Rough figures, taken from calculations and perturbed at random

β-Ga2O3, Fe on Ga's site next to interstitial Li / approximate HSE06 / binding energy in the neutral charge state: 1.08 eV
beta-Si3N4 in P63/m, nearest-neighbour configuration of Mg on the Si sublattice and O at an interstitial site / approximate HSE06 (remark: Mg_Si–O_i(+1) can rearrange into a lower defect; Mg_Si–O_i can rearrange into a lower defect) / equilibrium binding energy at the valence band's top: 1.62 eV